## In$_{0.25}$Ga$_{0.75}$As$_{0.875}$Sb$_{0.125}$/AlAs heterojunction (substrate: GaAs$_{0.8125}$P$_{0.1875}$(110))
ML-HSE06 with spin–orbit coupling results
remark: this method failed a lab check
hole barrier from the first layer into the second: 0.94 eV

## CdS0.125Se0.875/In0.0625Ga0.9375P0.0625Sb0.9375 on CdTe(001)
ML-HSE06 with spin–orbit coupling results
remark: this method failed a lab check
hole barrier from the first layer into the second: -1.26 eV

## AlAs0.6875P0.3125/In0.4375Al0.5Ga0.0625As on In0.25Al0.75As(001)
ML-HSE06 with spin–orbit coupling results
remark: this method failed a lab check
hole barrier from the first layer into the second: -0.33 eV

## Al0.3125Ga0.6875As0.25Sb0.75/CdSe on GaSb(001)
ML-HSE06 with spin–orbit coupling results
remark: this method failed a lab check
hole barrier from the first layer into the second: 1.27 eV

## In$_{0.6875}$Ga$_{0.3125}$As/Al$_{0.0625}$Ga$_{0.9375}$As$_{0.4375}$Sb$_{0.5625}$ heterojunction (substrate: In$_{0.25}$Al$_{0.75}$As(001))
ML-HSE06 with spin–orbit coupling results
remark: this method failed a lab check
hole barrier from the first layer into the second: -0.40 eV

## In0.625Ga0.375As/In0.5625Al0.4375P on GaAs(110)
ML-HSE06 with spin–orbit coupling results
remark: this method failed a lab check
hole barrier from the first layer into the second: 0.94 eV

## In$_{0.1875}$Al$_{0.8125}$As/GaAs heterojunction (substrate: AlP(001))
ML-HSE06 with spin–orbit coupling results
remark: this method failed a lab check
hole barrier from the first layer into the second: -0.41 eV

## Al$_{0.625}$Ga$_{0.375}$N/In$_{0.3125}$Al$_{0.1875}$Ga$_{0.5}$N heterojunction (substrate: GaN(10−10))
ML-HSE06 with spin–orbit coupling results
remark: this method failed a lab check
hole barrier from the first layer into the second: -0.49 eV

## Si$_{0.21875}$Ge$_{0.78125}$/In$_{0.25}$Al$_{0.75}$As$_{0.1875}$Sb$_{0.8125}$ heterojunction (substrate: GaSb(110))
ML-HSE06 with spin–orbit coupling results
remark: this method failed a lab check
hole barrier from the first layer into the second: 0.39 eV

## Hg$_{0.5}$Zn$_{0.5}$S$_{0.3125}$Se$_{0.6875}$/InP heterojunction (substrate: InP(110))
ML-HSE06 with spin–orbit coupling results
remark: this method failed a lab check
hole barrier from the first layer into the second: -0.15 eV

## AlAs$_{0.5625}$Sb$_{0.4375}$/In$_{0.5625}$Al$_{0.4375}$As$_{0.9375}$P$_{0.0625}$ heterojunction (substrate: InAs$_{0.25}$P$_{0.75}$(001))
ML-HSE06 with spin–orbit coupling results
remark: this method failed a lab check
hole barrier from the first layer into the second: 0.19 eV

## Pt/In0.0625Al0.9375P on Si0.25Ge0.75(001)
ML-HSE06 with spin–orbit coupling results
remark: this method failed a lab check
hole barrier from the first layer into the second: 0.29 eV

## Zn0.4375Cd0.5625S/Si0.46875Ge0.53125 on Ge0.9Sn0.1(001)
ML-HSE06 with spin–orbit coupling results
remark: this method failed a lab check
hole barrier from the first layer into the second: -1.65 eV

## In0.25Al0.75Sb/ZnTe on Hg0.0625Cd0.9375Se(110)
ML-HSE06 with spin–orbit coupling results
remark: this method failed a lab check
hole barrier from the first layer into the second: 0.63 eV

## Ge/In$_{0.375}$Al$_{0.625}$As$_{0.875}$P$_{0.125}$ heterojunction (substrate: Ge(110))
ML-HSE06 with spin–orbit coupling results
remark: this method failed a lab check
hole barrier from the first layer into the second: 0.82 eV

## ZnS$_{0.0625}$Se$_{0.9375}$/AlAs$_{0.5625}$P$_{0.4375}$ heterojunction (substrate: GaAs(001))
ML-HSE06 with spin–orbit coupling results
remark: this method failed a lab check
hole barrier from the first layer into the second: -0.31 eV

## In0.125Ga0.875P0.9375Sb0.0625/In0.125Ga0.875As0.6875P0.3125 on Ge(001)
ML-HSE06 with spin–orbit coupling results
remark: this method failed a lab check
hole barrier from the first layer into the second: -0.09 eV

## Si$_{0.4375}$Ge$_{0.53125}$Sn$_{0.03125}$/Si$_{0.28125}$Ge$_{0.71875}$ heterojunction (substrate: Si$_{0.5}$Ge$_{0.5}$(001))
ML-HSE06 with spin–orbit coupling results
remark: this method failed a lab check
hole barrier from the first layer into the second: -0.08 eV

## In$_{0.25}$Al$_{0.0625}$Ga$_{0.6875}$As/InP heterojunction (substrate: In$_{0.8125}$Al$_{0.1875}$P(001))
ML-HSE06 with spin–orbit coupling results
remark: this method failed a lab check
hole barrier from the first layer into the second: 0.41 eV

## Al$_{0.3125}$Ga$_{0.6875}$N/GaP heterojunction (substrate: AlN(0001))
ML-HSE06 with spin–orbit coupling results
remark: this method failed a lab check
hole barrier from the first layer into the second: -0.75 eV

## In0.1875Ga0.8125N/AlN on GaN(0001)
ML-HSE06 with spin–orbit coupling results
remark: this method failed a lab check
hole barrier from the first layer into the second: 0.76 eV

## In$_{0.5625}$Al$_{0.0625}$Ga$_{0.375}$P/In$_{0.6875}$Al$_{0.3125}$As$_{0.875}$P$_{0.125}$ heterojunction (substrate: InP(001))
ML-HSE06 with spin–orbit coupling results
remark: this method failed a lab check
hole barrier from the first layer into the second: -0.14 eV

## In$_{0.5625}$Al$_{0.1875}$Ga$_{0.25}$As/Al$_{0.5}$Ga$_{0.5}$As heterojunction (substrate: InP(110))
ML-HSE06 with spin–orbit coupling results
remark: this method failed a lab check
hole barrier from the first layer into the second: 0.04 eV

## In$_{0.125}$Ga$_{0.875}$P/In$_{0.25}$Al$_{0.75}$P heterojunction (substrate: Si$_{0.5}$Ge$_{0.5}$(001))
ML-HSE06 with spin–orbit coupling results
remark: this method failed a lab check
hole barrier from the first layer into the second: 0.46 eV